Machine-learning estimates for possibly hypothetical materials (not first-principles results).

| compound | symmetry | functional | integrated IR intensity (strongest peak) [km/mol] |
|---|---|---|---|
| KTl2F3 | Immm | ML-r²SCAN and HSE06 | 430 |
| rhombohedral Ca3NiIrO6 (calcium nickel iridium oxide) | R-3c | ML-PBEsol+U | 1605 |
| AgGe4O4Cl | P4/n | ML-r²SCAN+rVV10 and r²SCAN | 2660 |
| Mg8TeS7 | F-43m | ML-r²SCAN+rVV10 and r²SCAN | 2957 |
| orthorhombic LaO4PbY | Pnma | ML-r²SCAN | 1223 |
| orthorhombic B3Cl12CsSr | Pna2_1 | ML-r²SCAN | 926 |
| rhombohedral Mn3WO6 (manganese tungsten oxide) | R-3 | ML-r²SCAN+U and HSE06 | 2139 |
| rhombohedral mercury oxide | R3m | ML-r²SCAN | 550 |
| orthorhombic Sr4Li2Pb3O9 (strontium lithium lead oxide) | Pbca | ML-r²SCAN | 1492 |
| Ba2SnS4 | P21/c | ML-PBEsol+U | 288 |
| K3Al3NiPO12 | P-1 | ML-r²SCAN+U and HSE06 | 1922 |
| triclinic CuO8P2Zn2 | P-1 | ML-r²SCAN and HSE06 | 2053 |
| Ba3FeNbO7 | P1 | ML-r²SCAN+U and HSE06 | 1919 |
| tetragonal BBaNdO5Sr | P4bm | ML-r²SCAN and HSE06 | 1837 |
| LiScCl4 | I41/a | ML-r²SCAN | 744 |
| monoclinic Li5PuO6 (lithium plutonium oxide) | C2/m | ML-r²SCAN+U and HSE06 | 1478 |
| trigonal NaSrScF6 (sodium strontium scandium fluoride) | P-31c | ML-r²SCAN and HSE06 | 978 |
| triclinic Rb3Na3V10O28 (rubidium sodium vanadium oxide) | P1 | ML-r²SCAN | 7234 |
| Ra2NiIrO6 | Fm-3m | ML-r²SCAN+U and HSE06 | 5307 |
| CsLiS | P4/nmm | ML-r²SCAN+rVV10 and r²SCAN | 489 |
| triclinic ScS2 (scandium sulfide) | P-1 | ML-r²SCAN+rVV10 and r²SCAN | 441 |
| orthorhombic Mg4SSe3 | Pmn2_1 | ML-r²SCAN+rVV10 and r²SCAN | 502 |
| monoclinic CaO6Po2Zn | C2/c | ML-r²SCAN+rVV10 and r²SCAN | 1241 |
| cubic LaTl3Bi2O9 (lanthanum thallium bismuth oxide) | Ia-3 | ML-r²SCAN | 4371 |
| monoclinic Ca2VTaO6 (calcium vanadium tantalum oxide) | P2_1/m | ML-r²SCAN+U and HSE06 | 1621 |
| Rb4Li2Mn2O5 | C2/m | ML-r²SCAN+U and HSE06 | 1004 |
| rhombohedral Ba3YRhO6 (barium yttrium rhodium oxide) | R-3c | ML-r²SCAN | 1938 |
| tetragonal CdClO15Rb4V5 | P4 | ML-r²SCAN | 8938 |
| BeZnGe2As4 | I-4 | ML-r²SCAN | 444 |
| rhombohedral selenium(VI) oxide | R-3c | ML-r²SCAN | 1824 |
| tetragonal Ag6TaScS8 (silver tantalum scandium sulfide) | P-4m2 | ML-r²SCAN | 665 |
| triclinic S5SbSe | P1 | ML-r²SCAN+rVV10 and r²SCAN | 133 |